# ML estimates for possibly hypothetical materials (not calculations)

ML-r²SCAN+rVV10 with HSE06 band edges run on Cd₂GeSiAs₄ [I4̄], antisite germanium on the silicon sublattice (Ge_Si), defect formation energy minimized over growth conditions (remark: further charges may be stable) finished: energy of defect formation with the Fermi level at the gap centre = -0.02 eV
ML-r²SCAN with HSE06 band edges run on lutetium orthoniobate [I4₁/a], oxygen-site chlorine (Cl_O), defect formation energy minimized over growth conditions (remark: further charges may be stable) finished: energy of defect formation with the Fermi level at the gap centre = 1.37 eV